Estimated by a model fitted to DFT

According to ML-estimated HSE06, a pair made of an interstitial lithium atom and an interstitial carbon atom in ferroelectric orthorhombic hafnia has an association energy for C_i[2-] + Li_i[-] -> (C_i-Li_i)[3-] (isolated defects minus complex) of 0.61 eV.
According to surrogate HSE06, a pair made of oxygen substituting for carbon and lithium substituting for carbon in 4H-silicon carbide has an association energy for p-type limit, E_F = E_v (isolated defects minus complex) of -0.14 eV.